| crystal | space group | case | method | remark | trap level Et − Ev (+/0) [eV] |
|---|---|---|---|---|---|
| SrInAlS4 | P4/nbm | P on S's site | ML-DFT-HSE06 | further charges may be stable | 1.27 |
| Cd5 S4 Te1 | I4̄m2, No. 119 | substitutional chromium on the cadmium site | ML-r²SCAN+rVV10 with HSE06 band edges | further charges may be stable | 0.38 |
| N2 Si1 Zn1 | I4̄2d, No. 122 | silicon-on-nitrogen antisite | ML-DD-RSH-CAM | further charges may be stable | 2.34 |
| Au2 O7 Se2 | Pba2, No. 32 | substitutional fluorine on the oxygen site | ML-DFT-HSE06 | further charges may be stable | 1.67 |
| Ba1 O3 Sn2 | C2/c, No. 15 | substitutional bismuth on the tin site | ML-r²SCAN with HSE06 band edges | further charges may be stable | 1.20 |
| Zr2TiS6 | C2/m | F on S's site | ML-DFT-HSE06 | further charges may be stable | 1.00 |
| Al2 Mo3 O12 | Pbcn, No. 60 | substitutional fluorine on the oxygen site | ML-DFT-HSE06 | further charges may be stable | 3.67 |
| O4 Sc2 Zn1 | Fd3̄m, No. 227 | substitutional zirconium on the scandium site | ML-r²SCAN with HSE06 band edges | further charges may be stable | 4.83 |
| Ge4 Se3 Te1 Tl8 | I4̄2d, No. 122 | germanium-on-thallium antisite | ML-r²SCAN+rVV10 with HSE06 band edges | further charges may be stable | 0.36 |
| K2AgSbS4 | Pnn2 | Sm on Ag's site | ML-r²SCAN+rVV10 with HSE06 band edges | further charges may be stable; 4f levels left out | 1.02 |
| Nb1 S3 | P2₁/c, No. 14 | substitutional fluorine on the sulfur site | ML-r²SCAN+rVV10 with HSE06 band edges | further charges may be stable | 0.32 |
| Ba2 Ga1 Ge1 P1 | P2₁/m, No. 11 | substitutional lithium on the gallium site | ML-r²SCAN+rVV10 with HSE06 band edges | further charges may be stable | 0.01 |
| Ga2 O3 | R3̄c, No. 167 | substitutional nitrogen on the oxygen site | ML-DFT-HSE06 | further charges may be stable | 1.48 |
| BPS4 | I222 | N on S's site | ML-DD-RSH-CAM | further charges may be stable | 0.77 |
| O6 Te1 Zn3 | R3̄, No. 148 | substitutional bromine on the tellurium site | ML-DFT-HSE06 | further charges may be stable | 1.29 |
| Al3 Ga1 N4 | Pm, No. 6 | substitutional silicon on the aluminum site | ML-DD-RSH-CAM | further charges may be stable | 5.68 |
| Mo3 O12 Y2 | Pbcn, No. 60 | substitutional chlorine on the oxygen site | ML-DFT-HSE06 | further charges may be stable | 3.98 |
| As15 Ge14 Ni2 P5 | P1̄, No. 2 | germanium interstitial | ML-DD-RSH-CAM | further charges may be stable | 0.67 |
| Ga2 O6 Sr3 | I4/mmm, No. 139 | substitutional nitrogen on the oxygen site | ML-r²SCAN with HSE06 band edges | further charges may be stable | 0.51 |
| Mg1 Mn1 O4 Ti1 | Imma, No. 74 | magnesium-on-manganese antisite | ML-DFT-HSE06 | further charges may be stable | 0.33 |
| Mg1 P1 Te3 | C2/m, No. 12 | phosphorus-on-magnesium antisite | ML-r²SCAN+rVV10 with HSE06 band edges | further charges may be stable | 0.75 |
| As7 Ga8 P1 | F4̄3m, No. 216 | substitutional selenium on the phosphorus site | ML-DFT-HSE06 | further charges may be stable | 1.49 |
| Ac2 In1 Li1 S5 | Cmc2₁, No. 36 | substitutional fluorine on the sulfur site | ML-DD-RSH-CAM | further charges may be stable | 2.80 |
| Lu2 O6 W1 | P2₁2₁2₁, No. 19 | substitutional fluorine on the oxygen site | ML-r²SCAN with HSE06 band edges | further charges may be stable | 3.95 |